Rough figures, taken from calculations and perturbed at random.

As for the S_C–Mg_Si pair in 4H-silicon carbide, the lowest calculated energy vs. the NN pair (charge 0, separation 3.61 Å) with approximate DFT-r2SCAN comes out at about 1.00 eV.
We consider a GaAs/In0.5Ga0.5As0.25P0.75 heterostructure grown on GaAs(001), for which the approximate HSE06 + spin-orbit coupling conduction band discontinuity ΔE_c (positive if higher in In0.5Ga0.5As0.25P0.75) is about 0.32 eV.
We consider the N_O–La_Zr pair in zirconium orthosilicate (I4_1/amd, No. 141) (remark: La_Zr–N_O(+5) may not be converged; the host may rearrange around La_Zr–N_O(+5); N_O(+5) can rearrange into a lower defect; N_O(+5) may not be converged; the host may rearrange around N_O(+5)), for which the approximate DFT-HSE06 E_bind (Fermi level at the valence band maximum, positive = bound) is about 0.74 eV.
The energy of segregation per defect for the O-decorated (11-23) grain boundary of Ru (interstitial site no. 1), according to approximate r2SCAN (VASP, on a learned potential's structure, coarse mesh), is about -1.85 eV.
Applied to the hydrogen interstitial defect at the interface formed by GaP on the (001) face of silicon (1.69×10¹⁴/cm²), approximate DFT-HSE06 gives the ΔE_seg (bulk Si → interface) as about 0.0 eV.
